formula & space group & functional & remark & result \\
\hline
GaCr$_3$N$_2$ & Cmcm, No. 63 & ML-r²SCAN & - & formation energy -0.48 eV atom⁻¹ \\
CaTiO$_3$–AgTaO$_3$ heterointerface, (001) orientation, at the in-plane lattice constant of BaSn$_{0.25}$Ti$_{0.75}$O$_3$ & - & an ML model of a dielectric-dependent hybrid with spin–orbit coupling & this method failed a lab check & ΔE$_v$ (CaTiO$_3$ relative to AgTaO$_3$) -0.41 eV \\
Sr$_3$ScP$_3$ & Pnma, No. 62 & ML-GW (G₀W₀@HSE06) & - & estimated electronic band gap 2.41 eV \\
La$_2$Ni$_3$/CdTe (001) & - & ML-r2SCAN with HSE06 band edges & this method failed a lab check & electron Schottky barrier -0.15 eV \\